Cd(0001)–NaTaO₃(010) interface by ML-r2SCAN+rVV10 (remark: this method failed a lab check) -> ideal work of separation (W_sep) 0.45 J m⁻²
Ag₂InDyO₄ [P-3m1, no. 164], strontium-on-silver substitution (Sr_Ag) by ML-HSE (remark: further charges may be stable; 4f levels left out) -> transition level ε(0/+) measured from the VBM 2.11 eV
CaAg5Al7 [Imm2] by ML-r2SCAN+rVV10 -> bulk modulus K 95 GPa
Y8Ti9WB36 [R-3m], (10-11) surface by ML-r²SCAN -> surface energy σ 2.93 J m⁻²
(010)-oriented CsZnI₃ surface [Cmc2₁, no. 36] by ML-r2SCAN+rVV10 -> surface energy σ 0.13 J m⁻²
(101)-oriented ScMg₂In₂ surface [Pmmn, no. 59] by ML-RPBE -> DFT-RPBE CO adsorption energy -1.34 eV
BaSnF₄ [P4/nmm, no. 129], indium-on-tin substitution (In_Sn), in the growth that favours it most by ML-r2SCAN+rVV10 with HSE06 band edges (remark: further charges may be stable) -> defect formation energy at mid-gap 0.74 eV
amorphous SbSeS (atomic ratio Sb:Se:S = 16:79:5) by ML-r2SCAN+rVV10 (remark: a learned potential made the glass) -> formation energy 0.01 eV per atom
NiPtGa₂ [C2/m, no. 12] by ML-r²SCAN -> bulk modulus K 164 GPa
YMgAl11O19 [C2/m] by ML-r²SCAN -> formation enthalpy -3.33 eV per atom
Li2MgSnSe4 [Pmn21], (120) surface by ML-r²SCAN -> ionization potential 6.03 eV
Cr3Al2Si4 [C2] by ML-r²SCAN -> bulk modulus K 169 GPa
(001)-oriented ZnHfAs₂ surface [I-42d, no. 122], from the bulk band edges by ML-HSE -> ionization potential 5.74 eV
W₃MoSe₂O₆ [P-43m, no. 215] by ML-r2SCAN+rVV10 -> hole effective mass 2.04 m_e
Ta₅B₆/ZnSe(001) by ML-r2SCAN with HSE06 band edges (remark: this method failed a lab check) -> electron barrier height 1.24 eV
Li₁₀Hf₃H₃ClO₁₂ [P321, no. 150] by ML-r²SCAN -> high-frequency relative permittivity 3.03